Estimated by a model fitted to DFT

We ran ML-estimated r²SCAN+rVV10 on a ZrH₂(112) (I4/mmm)/Nb₂AlC(101̄0) (P6₃/mmc) junction and found that its work of separation is 1.7 J/m². When a NiSb₂(010) (Pnnm)/RbNdS₂(101̄4) (R3̄m) junction is calculated with ML-estimated r²SCAN+rVV10 (remark: this method failed a lab check: work of separation), the work of separation is 0.41 J/m². We ran ML-estimated r²SCAN+rVV10 on Fm-3m Co2FeAl(110) on Imma BaAg2(011) and found that its work of separation is 1.91 J/m². We ran ML-estimated r²SCAN+rVV10 on an YNi₂(111) (Fd3̄m)/SrHg(111) (Pm3̄m) junction and found that its work of separation is 2.03 J/m². We ran ML-estimated r²SCAN+rVV10 on a KHoS₂(0001) (R3̄m)/Tl₂PtCl₆(111) (Fm3̄m) junction and found that its work of separation is 0.43 J/m². When an YB₄(100) (P4/mbm)/TaSi₂(101̄1) (P6₄22) junction is calculated with ML-estimated r²SCAN+rVV10, the work of separation is 2.45 J/m². We ran ML-estimated r²SCAN+rVV10 on a BaTiO₃(100) (Amm2)/MgSb₂O₆(001) (P4₂/mnm) junction and found that its work of separation is 2.05 J/m². We ran ML-estimated r²SCAN+rVV10 on a Ta₂Se(001) (P4/nmm)/Ti₅Si₄(001) (P4₁2₁2) junction and found that its work of separation is 1.31 J/m². When a Pt₃Si(111̄) (C2/m)/CuAu₃(110) (Pm3̄m) junction is calculated with ML-estimated r²SCAN+rVV10, the work of separation is 2.91 J/m². We ran ML-estimated r²SCAN+rVV10 on a NdHg(100) (Pm3̄m)/Sr₄As₂O(001) (I4/mmm) junction (remark: this method failed a lab check: work of separation) and found that its work of separation is 1.06 J/m². We ran ML-estimated r²SCAN+rVV10 on a Co₂B(101) (I4/mcm)/Zr₅Te₄(100) (I4/m) junction and found that its work of separation is 2.36 J/m². When Cmcm ScGe(010) on Pnnm PtGe2(010) is calculated with ML-estimated r²SCAN+rVV10, the work of separation is 1.88 J/m².